A fitted model's guesses (not simulated directly).

Calculations on CeLi$_2$Cl$_6$ (C2, #5) with ML-hybrid DFT (HSE06) yield an electronic part of the relative permittivity (ε$_{el}$) of 3.23.
With ML-DFT (r2SCAN), we obtain for Cr$_2$Ta$_4$Mg$_6$N$_7$ (I4, #79) a G-modulus of 106 GPa.